Approximate values from a learned model for possibly hypothetical materials (not first-principles results)

[ML-r²SCAN+rVV10] C₁₅H₁₂Cl₂O₂ in P1̄: valence-band hole effective mass = 8.8 m_0
[ML-r²SCAN with HSE06 band edges] As1 B1 O4 in P3₁21, Cu substituting for B, at the chemical potential limit most favorable to the defect (remark: further charges may be stable): E_form (EF at midgap) = 1.83 eV
[ML-DFT (r2SCAN)] In3 Mn1 Pd2 in Cmmm: modulus of rigidity (G) = 35.8 GPa
[ML-DFT (r2SCAN)] Pa₂O₃(OH)₄·5H₂O in C2: K0 = 45.5 GPa
[ML-hybrid DFT (HSE06)] La3 Lu1 O6 in R3̄ (remark: without LO-TO splitting): highest-frequency Γ mode without LO–TO splitting = 573 cm⁻¹
[ML-r²SCAN with HSE06 band edges] Ag1 Ca1 S3 Sc1 in P2₁/m, N substituting for S (remark: further charges may be stable): (-1/0) level relative to the valence band maximum = 0.00 eV
[ML-DFT (r2SCAN)] Pd1 Pr1 Sc1 in Pnma: resistivity ρ at 300 K = 122 micro-ohm cm
[ML-r²SCAN+rVV10] 75HfO₂–13BaO–12MgO glass (mol%) (remark: a learned potential made the glass): volumetric mass density = 8.24 g/cm3
[ML-r²SCAN+rVV10] Ga(010) on In2O3(0001) (corundum structure) (remark: this method failed a lab check): interfacial work of separation = 1.38 J/m2
[ML-r²SCAN on a learned potential's paths] Mn1 Sc3 Se6 in R3, Se vacancy migration, path: the easiest: E_mig = 0.80 eV
[ML-DFT (r2SCAN)] Co2 Ge1 in P6₃/mmc, Ge/Co site exchange, charge: 0: E_f (close antisite pair) = 1.64 eV
[ML-r²SCAN with hybrid band edges] a-Zr₀.₇Be₀.₃O₁.₇ gate dielectric on Si (remark: a learned potential made the glass; this method failed a lab check): conduction band offset (barrier for electrons) = 1.33 eV
[ML-DFT (r2SCAN)] Ag3 Cu1 S2 in P1: K0 = 42.7 GPa
[ML-DFT (r2SCAN)] La3 Mn4 Sn4 in Immm, neutral Mn vacancy, manganese chemical potential at its upper limit: ΔEf = 0.60 eV
[ML-r²SCAN with HSE06 band edges] Sc5Pb3 on ZnS(001) (remark: this method failed a lab check): n-type SBH = 0.74 eV
[ML-r²SCAN+rVV10 with HSE06 band edges] monolayer MoSSe (Se side down) on Rh(100) (remark: this method failed a lab check): n-type SBH = 1.04 eV
[ML-r²SCAN+rVV10 with HSE06 band edges] AlPO₄(0001) deposited on RbLaO₂(0001): valence band lineup (film measured from the substrate) = -3.68 eV
[ML-DFT (r2SCAN)] La2 Lu1 O6 Sc1 in P4₂/m, (210) surface: VBM depth below vacuum = 5.47 eV
[ML-r²SCAN+rVV10] C4 N5 S3 in P1̄: conduction-band effective mass = 5.8 m_0
[ML-hybrid DFT (HSE06)] F12 Fr3 K8 Mg1 O3 Ta1 in I4mm: estimated E_gap = 4.13 eV
[ML-HSE06 + SOC] In₀.₆₂₅Ga₀.₃₇₅P₀.₈₇₅Sb₀.₁₂₅/AlSb₀.₃₇₅As₀.₆₂₅ heterojunction (substrate: Al₀.₃₁₂₅Ga₀.₆₈₇₅As(001)) (remark: this method failed a lab check): conduction band lineup (second layer measured from the first layer) = 0.12 eV
[ML-DFT (r2SCAN)] Ca3PdGa3 in C2/m, (100) surface: work function Φ = 2.84 eV
[ML-DFT (PBEsol)] As1 Pd6 Sr2 in C2/m: estimated E_gap = 0.00 eV
[ML-DFT (PBEsol)] Zn2TiIn4 in Cmmm: K0 = 71 GPa
[ML-r²SCAN+rVV10] Zr₃AlN(001)/NiPS₃(001) interface (remark: this method failed a lab check): interfacial work of separation = 2.25 J/m2
[ML-DFT (r2SCAN)] In1 Ti3 in Pm3̄m, (221) surface: surface energy = 1.87 J/m2
[ML-HSE06 + SOC] GaSb/GaSb₀.₉₃₇₅As₀.₀₆₂₅ heterojunction (substrate: AlAs(110)) (remark: this method failed a lab check): conduction band lineup (second layer measured from the first layer) = 0.06 eV
[ML-r²SCAN+U] Br2 Ni1 in P4₂/mnm: modulus of rigidity (G) = 17.3 GPa
[ML-r²SCAN+rVV10 with HSE06 band edges] P2 S6 Te1 in C2/c, Te-on-S antisite (remark: further charges may be stable): (-1/0) level relative to the valence band maximum = 1.75 eV
[ML-DFT (r2SCAN)] Ag3 As1 O4 in C2/c, (011) surface, from the bulk band edges: VBM depth below vacuum = 5.80 eV
[ML-DFT (r2SCAN)] amorphous SiO₂/HfO₂ gate stack with 75% Sr–25% W oxide dipole layer (remark: a learned potential made the glass; this method failed a lab check; the HfO2 is largely crystalline): shift in threshold voltage = -0.915 V
[ML-r²SCAN+rVV10] Au4 Pd2 Sr1 in P4₂/mnm: modulus of rigidity (G) = 34.0 GPa